Rough figures, taken from calculations and perturbed at random

| compound | symmetry | system | functional | remark | result |
|---|---|---|---|---|---|
| zircon, ZrSiO4 | - | vacancy on the Zr site | approximate HSE06 | the host may rearrange around v_Zr(+1); a lower state of v_Zr(+1) may be missing; the host may rearrange around v_Zr(0) | energy of the +1/0 transition above the valence band top 1.26 eV |
| β-Si3N4 | P63/m | complex of aluminum on the silicon site and interstitial oxygen | approximate HSE06 | the host may rearrange around Al_Si–O_i(-3); the host may rearrange around O_i(-2) | equilibrium binding energy at the conduction band's bottom -0.38 eV |
| monoclinic ZrO2 | - | Ta at a site normally held by Zr adjacent to N at a site normally held by O | approximate HSE06 | - | energy released by the reaction N_O(-1) + Ta_Zr(0) → N_O–Ta_Zr(-1) 0.13 eV |
| fluorite CaF2 | - | sodium at a calcium site paired with a vacant calcium site | approximate HSE06 | - | complex binding energy, Na_Ca(-1) + v_Ca(-1) → Na_Ca–v_Ca(-2) -0.45 eV |